Output of a DFT surrogate for real and hypothetical materials (not simulated directly)

Task: estimate the ML-r²SCAN result for a neutral yttrium vacancy defect (Vac_{Y}) in Y2Ge2O7 (yttrium digermanate) in P21/m, No. 11 (μ_Y at the Y-rich limit).
Answer: defect formation energy 15.30 eV